Machine-learning estimates, not calculations

1. P6222 TaGe2(0001) on P3121 AlPO4(0001): ML-r2SCAN+rVV10 (remark: this method failed a lab check: work of separation) W_sep 1.82 J/m2
2. Mg(10-11) [P63/mmc]/RbO(001) [Immm] stack: ML-r2SCAN+rVV10 (remark: this method failed a lab check: work of separation) W_sep 0.23 J/m2
3. PrHg(110) [Pm-3m]/NbSi2(10-10) [P6222] stack: ML-r2SCAN+rVV10 W_sep 2.54 J/m2
4. Im-3m Fe(110) on Fd-3m Si(110): ML-r2SCAN+rVV10 (remark: this method failed a lab check: work of separation) W_sep 3.74 J/m2
5. YbHg(111) [Pm-3m]/PdAs2(111) [Pa-3] stack: ML-r2SCAN+rVV10 W_sep 2.66 J/m2
6. R-3 CaSnO3(10-14) on Cmcm Sr2Ta2O7(010): ML-r2SCAN+rVV10 W_sep 1.17 J/m2
7. Fm-3m Cu(110) on P4/mmm NbIr(101): ML-r2SCAN+rVV10 W_sep 3.64 J/m2
8. Fm-3m Co(100) on C2/c MgGeO3(110): ML-r2SCAN+rVV10 (remark: this method failed a lab check: work of separation) W_sep 0.76 J/m2